Estimates, from a fitted model

ML-estimated band gap energy [eV]
NaInS1.9Se0.1 = 2.85
Rb3BaNaFeBr8 = 2.91
Ga2SnPbSe6 = 1.69
MgAl2Se2S2 = 3.66
Ag4CoSi2S7 = 2.09
SmAgS2 (P-421m) = 2.11
CsGd0.04GeSe4Sm0.96 = 2.27
Ca3B2P4 = 1.81